Predictions of a model fitted to DFT for possibly hypothetical materials

| compound | symmetry | case | theory | remark | result |
|---|---|---|---|---|---|
| amorphous Sn79In12Zr9 oxide | - | - | ML-r2SCAN+rVV10 | a learned potential made the glass | dens. 6.50 g/cm^3 |
| K8Os3Si5O24 | Pm-3m | - | ML-DFT-r2SCAN | - | G 70 GPa |
| MnGa2Se4 | I-42m | - | ML-DFT-r2SCAN | - | optical permittivity ε_opt 6.73 |
| Mg6Sc3Sn3AsPd15 | P31m | - | ML-DFT-r2SCAN | - | formation energy from the elements -0.75 eV/atom |
| Ta2NbSb3O12F6 | P21 | (10-1)-oriented surface | ML-DFT-r2SCAN | - | IP 8.27 eV |
| amorphous Sc0.49Ge0.44Sn0.07O1.75 | - | - | ML-r2SCAN+rVV10 | a learned potential made the glass | energy of formation ΔEf -2.66 eV/atom |
| tetragonal Ti5Se4(100)/orthorhombic AlGaN2(010) [wurtzite (10-10)] interface | - | - | ML-r2SCAN+rVV10 | this method failed a lab check | ideal work of separation 0.86 J/m² |
| amorphous Hf63Ni37 oxide | - | - | ML-r2SCAN+rVV10 | a learned potential made the glass | dens. 8.72 g/cm^3 |